Estimates, from a fitted model

ML-estimated C_11 [GPa]:
palladium gold tin germanide Pd2.852Au0.22Sn0.232Ge0.696 is 220
SiMo5P2 is 400
strontium calcium oxide Sr0.8Ca0.2O is 180
CuFeMnNdSe5 is 90
cubic C0.85N0.15 (Fd-3m, no. 227) is 636
GaAu3 intermetallic is 150
Al12MoC10 is 330
tetragonal hafnium molybdenum sulfide Hf3MoS8 (I-42m, no. 121) is 140
BaF3Na is 100
Co0.67Mn0.33 intermetallic is 190
holmium vanadium sulfide HoVS4 is 100
V2TbBO8 is 210
BaRbF3 is 71
cubic ZnCrAu intermetallic (Fm-3m, no. 225) is 170
Mn2TeO6 is 220
V0.92In0.08 intermetallic is 220
Rh0.2Ni0.8 intermetallic is 270
hexagonal potassium silver oxide KAg5O3 (P-62c, no. 190) is 76
Nb0.92Sc0.08Ir0.93 intermetallic is 420
Rh0.0295Cu2.9197Al0.9088Be0.142 intermetallic is 160
TaNbMo (Im-3m) is 340
Ti0.7V0.3 (Im-3m) is 140
cubic titanium tantalum carbide Ti0.98Ta0.02C0.91 (Fm-3m, no. 225) is 511
Fe1.3Al0.6Ga0.095Sn0.005 intermetallic is 240
cubic titanium hafnium nitride Ti0.75Hf0.25N0.93 (Fm-3m, no. 225) is 594
lanthanum silver platinum antimonide LaAg0.9514Pt0.0396Sb2 is 120
garnet-type Al2Mn3Ge3O12 is 290
SrMnFe2Sn4Rh is 130
titanium zirconium nitride Ti0.85Zr0.15N0.96 is 574
thulium manganese silicide Tm4Mn4Si7 is 230
scandium tantalum oxide ScTaO4 is 310